Estimated by a model fitted to DFT

estimated hybrid DFT (HSE06) run on α-quartz silica (P3221, trigonal), nearest-neighbor Zn(Si)–Sr(Si) pair (remark: shallow levels aren't counted) finished: (3−/4−) charge transition level above the VBM = 4.77 eV
ML-predicted hybrid DFT (HSE06) run on α-aluminum oxide, nearest-neighbor Sn(Al)–La(Al) pair (remark: shallow levels aren't counted) finished: (3+/2+) charge transition level above the VBM = 0.03 eV
ML-hybrid DFT (HSE06) run on β-gallium(III) oxide, nearest-neighbor O(i)–Be(Ga) pair (remark: shallow levels aren't counted) finished: (1−/3−) charge transition level above the VBM = 3.87 eV
estimated hybrid DFT (HSE06) run on monoclinic hafnia, nearest-neighbor Cu(i)–Na(Hf) pair (remark: shallow levels aren't counted) finished: (0/1−) charge transition level above the VBM = 1.47 eV